Estimated by a model fitted to DFT

According to ML-r2SCAN+rVV10, cubic RuSi(100) covered by cubic MgAg(110) (remark: this method failed a lab check: work of separation) has a work of separation (WoS) of 2.63 J/m^2.

At the ML-r2SCAN+rVV10 level, orthorhombic Pb3O4(100) covered by cubic K2PtCl6(110) shows a work of separation (WoS) of 0.32 J/m^2.

According to ML-r2SCAN+rVV10, an AgMg(110) coating on TaN-terminated ε-TaN-structured TaN(0001) (remark: this method has passed no lab check, and failed one on pairs that react) has an interfacial cleavage energy of 2.32 J/m^2.

According to ML-r2SCAN+rVV10, Fd-3m HfMo2(111) on Im-3m W(111) has a work of separation (WoS) of 5.52 J/m^2.

At the ML-r2SCAN+rVV10 level, hexagonal Co(10-10) covered by hexagonal Hf(10-11) shows a work of separation (WoS) of 4.48 J/m^2.

According to ML-r2SCAN+rVV10, cubic CdS(100) covered by cubic CuI(100) has a work of separation (WoS) of 1.21 J/m^2.

At the ML-r2SCAN+rVV10 level, hexagonal ScB2(10-11) covered by trigonal SiTe2(10-10) shows a work of separation (WoS) of 1.57 J/m^2.

According to ML-r2SCAN+rVV10, tetragonal CuAl2(110) covered by cubic Rh(111) has a work of separation (WoS) of 4.77 J/m^2.

At the ML-r2SCAN+rVV10 level, cubic KZnF3(100) covered by cubic LaAlO3(110) shows a work of separation (WoS) of 1.37 J/m^2.

At the ML-r2SCAN+rVV10 level, R-3m LiPb(01-12) on Pnma ThS2(011) (remark: this method failed a lab check: work of separation) shows a work of separation (WoS) of 0.75 J/m^2.

According to ML-r2SCAN+rVV10, hexagonal La10Si8O3(10-10) covered by tetragonal TiAl3(101) has a work of separation (WoS) of 2.17 J/m^2.

At the ML-r2SCAN+rVV10 level, orthorhombic Sb2Se3(101) covered by tetragonal TiAl(110) (remark: this method failed a lab check: work of separation) shows a work of separation (WoS) of 1.63 J/m^2.

According to ML-r2SCAN+rVV10, rhombohedral NaTmS2(10-14) covered by tetragonal PtS(101) has a work of separation (WoS) of 0.84 J/m^2.

At the ML-r2SCAN+rVV10 level, cubic AgSbF6(100) covered by orthorhombic PbBr2(100) shows a work of separation (WoS) of 0.33 J/m^2.

At the ML-r2SCAN+rVV10 level, Pm-3m FeCo(110) on Pm-3m BaSnO3(110) (remark: this method failed a lab check: work of separation) shows a work of separation (WoS) of 2.5 J/m^2.

According to ML-r2SCAN+rVV10, cubic Ca(111) covered by cubic Ti2C(111) has a work of separation (WoS) of 2.26 J/m^2.